compound	symmetry	case	theory	remark	result
InNHF	Pmn2₁	-	ML-HSE06+D3	-	estimated band gap 2.71 eV
amorphous Sb₀.₆₅Te₀.₂₉Ge₀.₀₆	-	-	ML-r²SCAN with HSE06's shift	a learned potential made the glass; this method failed a lab check	estimated Tauc gap 0.27 eV
AgNiInF₆	P-31c	absolute temperature 300 K	ML-r²SCAN+U	-	isotopically pure lattice thermal conductivity 1.53 W/(m K)
Ga₃NbSe₃S	I-42m	-	ML-DFT-HSE06	-	electronic permittivity 7.88
amorphous Si95Co5 oxynitride with 30% N	-	-	ML-r²SCAN+rVV10	a learned potential made the glass	density 2.62 g/cm³
ZnFeAl₄O₈(1 1 0) surface	F-43m	from the bulk band edges	ML-r²SCAN+U	-	ionization energy 5.00 eV
Ba₄CaLu₄H₂₂	R-3m	-	ML-DFT-r2SCAN	-	shear modulus 30.9 GPa
CsRb₂V₆Co₃O₂₁	P4mm	-	ML-r²SCAN+U	-	shear modulus 29.6 GPa
Ti5Ga2C3	R-3m	(01-15) surface	ML-DFT-r2SCAN	-	surface energy 2.31 J/m2
amorphous Sb₀.₄₁B₀.₃₅Se₀.₂₄	-	-	ML-r²SCAN+rVV10	a learned potential made the glass	formation energy 0.00 eV/atom
ordered Mg₀.₇₅Zn₀.₂₅Te(1 1 0) surface	Pmn2₁	-	ML-DFT-r2SCAN	-	ionization energy 6.02 eV
Ag8In2Ga3	P2/m	neutral Ga vacancy, Ga-rich	ML-DFT-r2SCAN	-	formation energy 0.40 eV
LaZrO₃Cl	C2/m	-	ML-DFT-r2SCAN	-	mean electron effective mass 2.01 m_e
SrCa₃LaAl₂	P6₃/mmc	-	ML-DFT-r2SCAN	-	shear modulus 19.1 GPa
Ti₃SiRu₂Au₂	P2₁/m	-	ML-DFT-r2SCAN	-	formation energy -0.62 eV/atom
Mg₂In₃AgIrRh₄	Pmmm	-	ML-DFT-r2SCAN	-	plasma frequency 4.34 eV
Ru (11-20)/1L-BiOBr contact	-	-	ML-r²SCAN+rVV10 with HSE06 band edges	this method failed a lab check	electron barrier -0.52 eV
CsK₃Bi₂O₅	Cm	-	ML-r²SCAN and PBEsol	-	static dielectric constant 8.7
hexagonal Zr₃Al₃C₅ (0001)/cubic NbC (100)	-	-	ML-r²SCAN+rVV10	this method failed a lab check	work of separation 2.43 J/m²
BaCuScSe₃	P2₁/m	-	ML-r²SCAN+rVV10	-	hole mass 0.86 m_e
W5Si3 on ZnO(000-1)	-	-	ML-DFT-r2SCAN	-	interface energy 0.34 J/m²
amorphous Sc₀.₆₈La₀.₃₂Ox	-	-	ML-r²SCAN with HSE06's shift	a learned potential made the glass; this method failed a lab check	estimated Tauc gap 5.30 eV
LuThIr₄	F-43m	-	ML-DFT-r2SCAN	-	estimated band gap 0.00 eV
YMg14Nb	Amm2	-	ML-DFT-r2SCAN	-	estimated band gap 0.00 eV